Surrogate-model predictions

Task: estimate the estimated r2SCAN+rVV10 result for Cu₃Au(110) (Pm3̄m) covered by ZrTe(101̄1) (P6̄m2).
Answer: interface separation energy 2.7 J m-2

Task: estimate the estimated r2SCAN+rVV10 result for ZnS(110) (F4̄3m) covered by WSi₂(101) (I4/mmm) (remark: this method failed a lab check: work of separation).
Answer: interface separation energy 1.2 J m-2

Q: What does estimated r2SCAN+rVV10 give for P21212 Pd7Se4(100) on P42/nmc ZrO2(001) (remark: this method failed a lab check: work of separation)?
A: The interface separation energy is 1.1 J m-2.

Q: What does estimated r2SCAN+rVV10 give for NbAu₂(101̄0) (P6/mmm) covered by NiS(112̄0) (R3m)?
A: The interface separation energy is 3.5 J m-2.

Q: What does estimated r2SCAN+rVV10 give for Fm-3m Pt(111) on F-43m NiMnSb(111)?
A: The interface separation energy is 4.4 J m-2.

Q: What does estimated r2SCAN+rVV10 give for MgSc₂S₄(110) (Fd3̄m) covered by Ni₃Se₂(011̄2) (R32) (remark: this method failed a lab check: work of separation)?
A: The interface separation energy is 1 J m-2.

Q: What does estimated r2SCAN+rVV10 give for Ti₃O(101̄0) (P3̄1c) covered by Yb(110) (Fm3̄m)?
A: The interface separation energy is 1.8 J m-2.

Q: What does estimated r2SCAN+rVV10 give for LaAlO₃(011̄2) (R3̄c) covered by CoSi₂(110) (Fm3̄m) (remark: this method failed a lab check: work of separation)?
A: The interface separation energy is 1.5 J m-2.

Task: estimate the estimated r2SCAN+rVV10 result for Pm-3m VTc(100) on P4mm PbTiO3(100) (remark: this method failed a lab check: work of separation).
Answer: interface separation energy 3.2 J m-2

Task: estimate the estimated r2SCAN+rVV10 result for RbI(110) (Fm3̄m) covered by HfO₂(001) (P4₂/nmc).
Answer: interface separation energy 0.3 J m-2

Task: estimate the estimated r2SCAN+rVV10 result for NbB₂(101̄1) (P6/mmm) covered by Al(100) (Fm3̄m).
Answer: interface separation energy 2.5 J m-2

Q: What does estimated r2SCAN+rVV10 give for NiO(100) (Fm3̄m) covered by PbS(100) (Fm3̄m)?
A: The interface separation energy is 0.8 J m-2.

Q: What does estimated r2SCAN+rVV10 give for ZrO₂(100) (P4₂/nmc) covered by LaCd(110) (Pm3̄m) (remark: this method failed a lab check: work of separation)?
A: The interface separation energy is 1.4 J m-2.

Q: What does estimated r2SCAN+rVV10 give for K(110) on Mo2B(101) (CuAl2 structure) (remark: this method has passed no lab check, and failed one on pairs that react)?
A: The work of interfacial separation per unit area is 1.1 J m-2.

Task: estimate the estimated r2SCAN+rVV10 result for Rb₂TeCl₆(100) (Fm3̄m) covered by Li(110) (Im3̄m) (remark: this method failed a lab check: work of separation).
Answer: interface separation energy 1.2 J m-2

Task: estimate the estimated r2SCAN+rVV10 result for LaInO₃(001) (Pnma) covered by NiS(022̄1) (R3m) (remark: this method failed a lab check: work of separation).
Answer: interface separation energy 1.2 J m-2

Q: What does estimated r2SCAN+rVV10 give for CdSe(112̄0) (P6₃mc) covered by Nb₂Se₃(101̄) (P2₁/m) (remark: this method failed a lab check: work of separation)?
A: The interface separation energy is 0.4 J m-2.

Task: estimate the estimated r2SCAN+rVV10 result for BaPd(111) (Cmcm) covered by HfN(100) (Fm3̄m).
Answer: interface separation energy 1.4 J m-2

Q: What does estimated r2SCAN+rVV10 give for Al(111) (Fm3̄m) covered by TiSe(101̄0) (P6₃/mmc)?
A: The interface separation energy is 1 J m-2.

Q: What does estimated r2SCAN+rVV10 give for SiO₂(101) (P4₁2₁2) covered by SrTl(111) (Pm3̄m) (remark: this method failed a lab check: work of separation)?
A: The interface separation energy is 2.4 J m-2.

Task: estimate the estimated r2SCAN+rVV10 result for R-3 Mo3Te4(10-11) on P63/m Ti3Se4(10-10).
Answer: interface separation energy 1.1 J m-2

Task: estimate the estimated r2SCAN+rVV10 result for SrS₂(001) (I4/mcm) covered by NdMg₂(100) (Fd3̄m) (remark: this method failed a lab check: work of separation).
Answer: interface separation energy 2.5 J m-2

Q: What does estimated r2SCAN+rVV10 give for P-43n Ag3PO4(110) on Pnnm OsSb2(010)?
A: The interface separation energy is 1.3 J m-2.

Task: estimate the estimated r2SCAN+rVV10 result for Hf(101̄0) (P6₃/mmc) covered by LaPb₃(100) (Pm3̄m).
Answer: interface separation energy 2.3 J m-2